Values estimated by a neural network for materials that may not exist (not calculations)

Calculations on CrFe4Ga3 (P4/mmm) with ML-DFT-r2SCAN yield an average speed of sound of 3.0 km/s.

With ML-DFT-r2SCAN, we obtain for ScVMnFe (P4mm) a T_vis of a 10 nm film of 27 %.

With ML-DFT-HSE06, we obtain for a Te atom occupying a Sb lattice site (TeSb) in CsSbH2Cl8 (No. 2) (remark: further charges may be stable) a (+1/0) CTL below the CBM of 1.8 eV.

Calculations on GeSeS glass (atomic ratio Ge:Se:S = 36:29:35) with ML-r²SCAN+rVV10 (remark: a learned potential made the glass) yield an average bond length of 2.31 Å.